Machine-learning estimates, not calculations

Crystal	Theory	Ideal work of separation (W_sep) [J/m2]
film of hexagonal Pr(0001) on hexagonal Cr2AlC(0001)	ML-estimated r2SCAN+rVV10	3.28